# Estimates from a network trained on simulations (not simulated directly)

ordered Ta0.5Nb0.5Te2S (space group Cmcm) by ML-r2SCAN+rVV10 -> C_abs/V of a small sphere in water (700–1350 nm) 5.69 μm²/μm³
intermetallic CaPd4Zn3 (space group R-3m) by ML-DFT-r2SCAN -> C_abs/V of a small sphere in water (700–1350 nm) 5.31 μm²/μm³
yttrium aluminum sulfide Y3Al7S2 (space group R-3m) by ML-DFT-r2SCAN -> electronic DOS g(E_F) 0.313 per eV per atom
Sr2NI(10-14)/AgInSe2(110) interface by ML-r2SCAN+rVV10 with HSE06 band edges -> ΔE_c (Sr2NI relative to AgInSe2) 2.00 eV
Sr3(BH4)3(BO3) (space group Cmc21) by ML-r2SCAN+SOC -> hole-band spin splitting 0.01 meV
Sc3VBi4 (space group R-3c) by ML-r2SCAN+rVV10 -> 12 component of the elastic stiffness tensor in Voigt notation 41 GPa
potassium lanthanum copper sulfide KLa3Cu4S7 (space group P-3m1) by ML-DFT-HSE06 -> predicted band gap including spin-orbit coupling 2.28 eV
MoK2O3Se (space group C2/m), (20-1) surface plane by ML-DFT-r2SCAN -> predicted forbidden gap width at the crystal surface 2.90 eV
W8GaCr7Ta8O56 (space group P-1), V_Cr^{×}, Cr-rich by ML-r2SCAN+U -> change in total magnetic moment -0.29 μ_B
HgLi2PBr6 (space group P1) by ML-r2SCAN+rVV10 -> E_CB2 − E_CB1 1.09 eV
R-3m Sb2Te2Se(0001) on Pnna GeAsSe(001) by ML-r2SCAN+rVV10 -> interfacial dipole -0.02 eV
intermetallic TiRhPt (space group P6_3/mmc) by ML-DFT-r2SCAN -> bulk resistivity × electron mean free path 13.3 ×10⁻¹⁶ Ω m²